Estimates for ideal, clean interfaces

Calculations on a tetragonal Ti$_5$Si$_4$(001)/cubic Mo$_3$Si(110) junction with ML-estimated r2SCAN+rVV10 yield a work of separation per unit area of 4.8 J/m².
Calculations on a pyrite-type CuS$_2$(110)/cubic ScPd$_3$(100) junction with ML-estimated r2SCAN+rVV10 yield a work of separation per unit area of 3.1 J/m².